Approximate values from a learned model for materials that may not exist

La$_3$PtBi$_4$ (No. 10) by ML-r2SCAN -> B$_0$ 58 GPa
LiHgBr$_3$ (No. 2) by ML-r2SCAN -> B$_0$ 11.4 GPa
Sr$_3$Pd$_2$Ga$_3$ (No. 63) by ML-r2SCAN -> B$_0$ 46.1 GPa
Ba$_2$La$_2$CoTe$_2$O$_{12}$ (No. 148) by ML-r2SCAN -> B$_0$ 114 GPa
BaSr$_2$ZnO$_4$ (No. 63) by ML-r2SCAN -> B$_0$ 90 GPa
Sr$_6$Nb$_5$P$_3$Pt$_3$ (No. 129) by ML-r2SCAN+rVV10 -> B$_0$ 62 GPa
LuSc$_2$Se$_6$ (No. 164) by ML-r2SCAN+rVV10 -> B$_0$ 36.0 GPa
La$_6$Pd$_3$WS$_3$N (No. 166) by ML-r2SCAN -> B$_0$ 85 GPa
CuMgInTe$_3$ (No. 8) by ML-r2SCAN -> B$_0$ 44.2 GPa
SrYZn$_{10}$ (No. 47) by ML-r2SCAN+rVV10 -> B$_0$ 80 GPa
SmAu4Si2 (#65) by ML-r2SCAN -> B$_0$ 128 GPa
Rb$_3$Ba$_3$Au$_2$ (No. 189) by ML-r2SCAN -> B$_0$ 10.0 GPa
MgB$_2$C$_2$ (No. 60) by ML-r2SCAN+rVV10 -> B$_0$ 159 GPa
RbVH14C12N3O9 (Cc) by ML-r2SCAN+rVV10 -> B$_0$ 22.5 GPa
AlInPd$_3$Au$_2$ (No. 63) by ML-r2SCAN -> B$_0$ 149 GPa
Ca$_2$(AsO$_4$)H (No. 57) by ML-r2SCAN -> B$_0$ 72 GPa